Approximate values: calculated results with some random noise added.

Using approximate HSE06, we find that the impurity energy at the interface relative to the Si interior for interstitial bromine at the interface of silicon grown on (001)-oriented Si₀.₇₅Ge₀.₂₅ (sheet concentration of 1.66×10¹⁴ atoms/cm²) (remark: the alloy is an ordered stand-in) is -0.01 eV.
The impurity energy at the interface relative to the Ge interior that approximate HSE06 assigns to P in place of Ge or Si at the interface of Ge on Si(110) (1.59×10¹⁴ per cm²) is about -0.05 eV.
We report the approximate r²SCAN impurity energy at the interface relative to the Si interior for Tl replacing Ge or Si at the interface between Si₀.₇₅Ge₀.₂₅ and the Si(001) substrate (sheet concentration of 0.84×10¹⁴ atoms/cm²) (remark: the alloy is an ordered stand-in) as about -0.10 eV.
Approximate r²SCAN impurity energy at the interface relative to the Si interior for the lithium interstitial defect at the interface formed by Si₀.₇₅Ge₀.₂₅ on the (110) face of silicon (sheet concentration of 0.6×10¹⁴ atoms/cm²) (remark: the alloy is an ordered stand-in): about -0.03 eV.
The approximate r²SCAN prediction for the impurity energy at the interface relative to the Ge interior of Ga in place of Ge or Si at the interface of Si0.5Ge0.5 on Ge(001) (1.55×10¹⁴ per cm²) (remark: the alloy is an ordered stand-in) is about 0.0 eV.
When interstitial Na at the Ge/Si(001) interface (sheet concentration of 1.69×10¹⁴ atoms/cm²) is treated with approximate r²SCAN, the impurity energy at the interface relative to the Ge interior is -0.1 eV.
If approximate r²SCAN is used for substitutional Mg on Ge or Si sites at the Ge/Si(110) interface (sheet concentration of 0.8×10¹⁴ atoms/cm²), the resulting impurity energy at the interface relative to the Ge interior is 0.1 eV.
For a system consisting of H as an interstitial at the interface of In0.5Ga0.5As on InP(001) (1.43×10¹⁴ per cm²), the approximate HSE06 impurity segregation energy (interface minus bulk In₀.₅Ga₀.₅As) is 0.05 eV.
Entry for N in place of Ge at the interface of GaAs on Ge(001) (0.78×10¹⁴ per cm²): approximate r²SCAN impurity energy at the interface relative to the Ge interior = about -0.49 eV.
The approximate r²SCAN impurity segregation energy (interface minus bulk GaN) for Al₀.₂₅Ga₀.₇₅N on (0001) GaN with Sb substitution for N at the interface (sheet concentration of 0.71×10¹⁴ atoms/cm²) is -0.05 eV.
Turning to Te in place of As or P at the interface of In0.5Ga0.5As on InP(001) (0.72×10¹⁴ per cm²), the approximate r²SCAN impurity segregation energy (interface minus bulk InP) amounts to -0.13 eV.
The approximate r²SCAN data give the impurity segregation energy (interface minus bulk AlN) for P in place of N at the interface of AlN on GaN(0001) (2.85×10¹⁴ per cm²) as -1.52 eV.
In the case of C in place of Ge or Si at the interface of Ge on Si(110) (0.8×10¹⁴ per cm²), the impurity energy at the interface relative to the Si interior from approximate r²SCAN is about -0.12 eV.
The table lists the approximate HSE06 impurity segregation energy (interface minus bulk AlN) for Zn in place of Al or Ga at the interface of AlN on GaN(0001) (2.85×10¹⁴ per cm²) as about -0.2 eV.
Method: approximate r²SCAN; property: impurity energy at the interface relative to the Si interior; structure: Se replacing Ge or Si at the interface between Si₀.₅Ge₀.₅ and the Si(111) substrate (sheet concentration of 1.95×10¹⁴ atoms/cm²) (remark: the alloy is an ordered stand-in); value: about -0.02 eV.
With exchange and correlation described by approximate r²SCAN, the impurity segregation energy (interface minus bulk Si₀.₅Ge₀.₅) for B replacing Ge or Si at the interface between Si₀.₅Ge₀.₅ and the Si(001) substrate (sheet concentration of 0.84×10¹⁴ atoms/cm²) (remark: the alloy is an ordered stand-in) is about 0.04 eV.
If you need the impurity energy at the interface relative to the Si interior for Tl replacing Ge or Si at the interface between Si₀.₅Ge₀.₅ and the Si(001) substrate (sheet concentration of 1.69×10¹⁴ atoms/cm²) (remark: the alloy is an ordered stand-in), approximate HSE06 gives -0.34 eV.
Turning to Te replacing Ge or Si at the interface between Si₀.₅Ge₀.₅ and the Si(111) substrate (sheet concentration of 0.65×10¹⁴ atoms/cm²) (remark: the alloy is an ordered stand-in), the approximate r²SCAN impurity segregation energy (interface minus bulk Si₀.₅Ge₀.₅) amounts to about 0.0 eV.
